Estimated by a model fitted to DFT

Task: estimate the ML-predicted r2SCAN+rVV10 result for Pnma Nb2C(100) on P212121 Ag2SiO3(010) (remark: this method failed a lab check: work of separation).
Answer: work of separation per unit area 3.16 J/m²

Q: What does ML-predicted r2SCAN+rVV10 give for Pbcn W2C(101) on P21/m Ir4Si5(001)?
A: The work of separation per unit area is 4.48 J/m².

Task: estimate the ML-predicted r2SCAN+rVV10 result for Cmmm Nb₅B₆ (010)/Pm-3n Nb₃Au (100).
Answer: work of separation per unit area 4.67 J/m²

Task: estimate the ML-predicted r2SCAN+rVV10 result for Cmce P (010)/Fddd Ag₂SO₄ (011).
Answer: work of separation per unit area 0.74 J/m²

Task: estimate the ML-predicted r2SCAN+rVV10 result for P-3m1 ZrS₂ (0001)/P-3m1 PtS₂ (0001).
Answer: work of separation per unit area 0.35 J/m²

Task: estimate the ML-predicted r2SCAN+rVV10 result for Pm-3m ErMg (110)/P4/mmm TiAlN₂ (001) [rock salt (100)].
Answer: work of separation per unit area 2.25 J/m²

Q: What does ML-predicted r2SCAN+rVV10 give for F-43m NiMnSb (110)/Pnma Cr₃C₂ (101)?
A: The work of separation per unit area is 3.14 J/m².

Task: estimate the ML-predicted r2SCAN+rVV10 result for I4/mcm Ba3SiO5(001) on Immm LiC(011).
Answer: work of separation per unit area 0.6 J/m²

Q: What does ML-predicted r2SCAN+rVV10 give for I4₁/a SrWO₄ (001)/Pnma MoO₃ (100)?
A: The work of separation per unit area is 0.46 J/m².

Q: What does ML-predicted r2SCAN+rVV10 give for Pnna BiNbO4(010) on Fd-3m ZnCr2O4(111)?
A: The work of separation per unit area is 1.25 J/m².

Task: estimate the ML-predicted r2SCAN+rVV10 result for Cmcm TiSi₂ (010)/Pm-3n Mo₃Si (110).
Answer: work of separation per unit area 4.74 J/m²

Q: What does ML-predicted r2SCAN+rVV10 give for I4/mmm HfH₂ (101)/Cmce Ga (111)?
A: The work of separation per unit area is 2.02 J/m².

Task: estimate the ML-predicted r2SCAN+rVV10 result for Fm-3m MgSe(100) on F-43m InAs(100).
Answer: work of separation per unit area 0.41 J/m²

Task: estimate the ML-predicted r2SCAN+rVV10 result for P-3m1 Nd2O2Se(0001) on P63mc InN(0001)A.
Answer: work of separation per unit area 1.83 J/m²

Q: What does ML-predicted r2SCAN+rVV10 give for P63/mcm Ti5Si3(10-10) on Fm-3m Co(100)?
A: The work of separation per unit area is 5.21 J/m².

Q: What does ML-predicted r2SCAN+rVV10 give for I4/mcm Ir₃Si (101)/P-3m1 Pr₂O₂S (0001) (remark: this method failed a lab check: work of separation)?
A: The work of separation per unit area is 1.69 J/m².

Task: estimate the ML-predicted r2SCAN+rVV10 result for Pa-3 RuTe₂ (100)/Fm-3m SrTe (100).
Answer: work of separation per unit area 0.56 J/m²

Task: estimate the ML-predicted r2SCAN+rVV10 result for Pnma LaYO₃ (100)/Pm-3m ScF₃ (100).
Answer: work of separation per unit area 1.64 J/m²

Q: What does ML-predicted r2SCAN+rVV10 give for R-3m PtTe (0001)/R-3m NiCl₂ (0001) (remark: this method failed a lab check: work of separation)?
A: The work of separation per unit area is 0.26 J/m².

Task: estimate the ML-predicted r2SCAN+rVV10 result for C2/c Ta₆S (100)/P2/c InTaO₄ (110) (remark: this method failed a lab check: work of separation).
Answer: work of separation per unit area 2.32 J/m²

Q: What does ML-predicted r2SCAN+rVV10 give for P6₃/mmc Hf (10-11)/F-43m GaN (111)A (remark: this method failed a lab check: work of separation)?
A: The work of separation per unit area is 5.06 J/m².

Task: estimate the ML-predicted r2SCAN+rVV10 result for R-3m Al4C3(0001) on P63/mmc K3Sb(0001).
Answer: work of separation per unit area 0.45 J/m²

Q: What does ML-predicted r2SCAN+rVV10 give for Fm-3m PtIn₂ (111)/C2/m Ni₃Sn₄ (20-1)?
A: The work of separation per unit area is 1.66 J/m².

Task: estimate the ML-predicted r2SCAN+rVV10 result for Pbcn Mo₂C (111)/Pm-3m TmIn₃ (110).
Answer: work of separation per unit area 3.11 J/m²

Q: What does ML-predicted r2SCAN+rVV10 give for Pm-3m ScPd₃ (110)/P6₃/mmc Pt₂Si₃ (0001)?
A: The work of separation per unit area is 3.5 J/m².

Q: What does ML-predicted r2SCAN+rVV10 give for Pm-3m HoTl (110)/Fd-3m La₂Zr₂O₇ (110) (remark: this method failed a lab check: work of separation)?
A: The work of separation per unit area is 1.2 J/m².

Task: estimate the ML-predicted r2SCAN+rVV10 result for Fd-3m NdMg₂ (111)/I4/mmm OsAl₂ (001) (remark: this method failed a lab check: work of separation).
Answer: work of separation per unit area 2.57 J/m²

Task: estimate the ML-predicted r2SCAN+rVV10 result for Pm-3m TiRu (110)/P4/mmm NbRu (101).
Answer: work of separation per unit area 4.99 J/m²

Q: What does ML-predicted r2SCAN+rVV10 give for R3c BiFeO₃ (11-20)/F-43m CdTe (110)?
A: The work of separation per unit area is 0.56 J/m².

Task: estimate the ML-predicted r2SCAN+rVV10 result for I4/mmm Sr₄P₂O (001)/I-42d SiO₂ (100).
Answer: work of separation per unit area 1.98 J/m²

Task: estimate the ML-predicted r2SCAN+rVV10 result for Fd-3m HfW2(100) on Fm-3m PrH2(110).
Answer: work of separation per unit area 2.69 J/m²

Task: estimate the ML-predicted r2SCAN+rVV10 result for Cmc2₁ SrBi₂Ta₂O₉ (100)/P4/nmm ThOSe (001).
Answer: work of separation per unit area 0.91 J/m²